Values estimated by a neural network for materials that may not exist.

According to ML-r2SCAN+rVV10 with HSE06 band edges, tetragonal Sr2ZnN2(001) with an orthorhombic InGaN2(010) [wurtzite (10-10)] overlayer has a valence offset (film less substrate) of -0.61 eV.
According to ML-r2SCAN+rVV10 with HSE06 band edges, cubic Cu2O(110) with a rhombohedral Cr2O3(01-12) overlayer has a valence offset (film less substrate) of -1.55 eV.
According to ML-r2SCAN+rVV10 with HSE06 band edges, orthorhombic CaZrO3(100) with an orthorhombic LaCrO3(100) overlayer has a valence offset (film less substrate) of 1.24 eV.
According to ML-r2SCAN+rVV10 with HSE06 band edges, cubic GaP(110) with a trigonal ZrS2(0001) overlayer has a valence offset (film less substrate) of -0.92 eV.
At the ML-r2SCAN+rVV10 with HSE06 band edges level, Fm-3m Tl2PtCl6(110) on R-3c Al2O3(01-12) shows a valence offset (film less substrate) of 0.66 eV.
At the ML-r2SCAN+rVV10 with HSE06 band edges level, rhombohedral RbDyO2(10-14) with a cubic KH(110) overlayer (remark: 4f levels left out) shows a valence offset (film less substrate) of 0.16 eV.
At the ML-r2SCAN+rVV10 with HSE06 band edges level, orthorhombic InI(001) with a hexagonal BN(0001) overlayer shows a valence offset (film less substrate) of -1.85 eV.
At the ML-r2SCAN+rVV10 with HSE06 band edges level, R-3m RbSmS2(0001) on Pm-3m BaZrO3(100) (remark: 4f levels left out) shows a valence offset (film less substrate) of 3.32 eV.
At the ML-r2SCAN+rVV10 with HSE06 band edges level, orthorhombic MgTe2O5(001) with a tetragonal ZrO2(100) overlayer shows a valence offset (film less substrate) of -1.79 eV.
According to ML-r2SCAN+rVV10 with HSE06 band edges, trigonal SiO2(10-11) with a rhombohedral NaScO2(0001) overlayer, lattice match 3 has a valence offset (film less substrate) of 4.69 eV.
According to ML-r2SCAN+rVV10 with HSE06 band edges, cubic NaCl(100) with a hexagonal BeO(10-10) overlayer has a valence offset (film less substrate) of -0.32 eV.
According to ML-r2SCAN+rVV10 with HSE06 band edges, tetragonal InGaAs2(112) [zincblende (110)] with a rhombohedral SrZrN2(10-14) overlayer has a valence offset (film less substrate) of -0.45 eV.
At the ML-r2SCAN+rVV10 with HSE06 band edges level, F-43m ScNiSb(110) on C2/m Ga2O3(100) shows a valence offset (film less substrate) of 3.96 eV.
At the ML-r2SCAN+rVV10 with HSE06 band edges level, cubic BaSnO3(110) with a rhombohedral CaGa2As2(11-20) overlayer shows a valence offset (film less substrate) of 3.66 eV.
According to ML-r2SCAN+rVV10 with HSE06 band edges, I-4 ZnAl2Se4(100) on F-43m BeS(100) has a valence offset (film less substrate) of 0.43 eV.
At the ML-r2SCAN+rVV10 with HSE06 band edges level, rhombohedral Sr3P2O8(01-12) with an orthorhombic Si2N2O(100) overlayer, lattice match 2 shows a valence offset (film less substrate) of 0.00 eV.
According to ML-r2SCAN+rVV10 with HSE06 band edges, cubic Ge(110) with a tetragonal SnO2(100) overlayer, lattice match 3 has a valence offset (film less substrate) of -3.33 eV.
At the ML-r2SCAN+rVV10 with HSE06 band edges level, tetragonal CuGaSe2(110) with a cubic NaF(100) overlayer shows a valence offset (film less substrate) of -4.47 eV.
At the ML-r2SCAN+rVV10 with HSE06 band edges level, cubic CdTe(110) with a cubic KBr(100) overlayer shows a valence offset (film less substrate) of -1.99 eV.
According to ML-r2SCAN+rVV10 with HSE06 band edges, trigonal AlAsO4(0001) with a cubic LiZnP(110) overlayer has a valence offset (film less substrate) of 4.75 eV.
At the ML-r2SCAN+rVV10 with HSE06 band edges level, F-43m VFeSb(110) on Cmce Bi2TeO6(010) shows a valence offset (film less substrate) of 1.94 eV.
According to ML-r2SCAN+rVV10 with HSE06 band edges, orthorhombic Ca2SnO4(010) with a cubic PbSe(110) overlayer has a valence offset (film less substrate) of 2.94 eV.
According to ML-r2SCAN+rVV10 with HSE06 band edges, tetragonal BaHfN2(001) with a tetragonal Ba2ZrO4(001) overlayer, lattice match 2 has a valence offset (film less substrate) of -2.21 eV.
At the ML-r2SCAN+rVV10 with HSE06 band edges level, cubic MgSc2S4(100) with an orthorhombic InBr(010) overlayer shows a valence offset (film less substrate) of 2.02 eV.
According to ML-r2SCAN+rVV10 with HSE06 band edges, C2/c Nb2O5(001) on 6H SiC(0001)B, fit 2 has a valence offset (film less substrate) of -2.13 eV.
At the ML-r2SCAN+rVV10 with HSE06 band edges level, Pnma SrSnO3(001) on Fm-3m CaO(100) shows a valence offset (film less substrate) of -1.11 eV.
At the ML-r2SCAN+rVV10 with HSE06 band edges level, monoclinic ZrSe3(001) with a cubic KF(100) overlayer shows a valence offset (film less substrate) of -2.19 eV.
At the ML-r2SCAN+rVV10 with HSE06 band edges level, tetragonal Ga2AsP(100) [zincblende (110)] with a cubic CuCl(110) overlayer shows a valence offset (film less substrate) of -0.55 eV.
At the ML-r2SCAN+rVV10 with HSE06 band edges level, trigonal CaMg2As2(10-11) with a hexagonal WSe2(0001) overlayer, lattice match 2 shows a valence offset (film less substrate) of -0.96 eV.
At the ML-r2SCAN+rVV10 with HSE06 band edges level, Pmc21 InGaN2(010) [wurtzite (10-10)] on P-3m1 La2O3(0001), fit 2 shows a valence offset (film less substrate) of 1.29 eV.
At the ML-r2SCAN+rVV10 with HSE06 band edges level, hexagonal MoTe2(0001) with a trigonal La2O3(01-11) overlayer shows a valence offset (film less substrate) of -1.16 eV.
According to ML-r2SCAN+rVV10 with HSE06 band edges, orthorhombic Ta3N5(110) with a rhombohedral Sb2Te3(0001) overlayer has a valence offset (film less substrate) of 1.06 eV.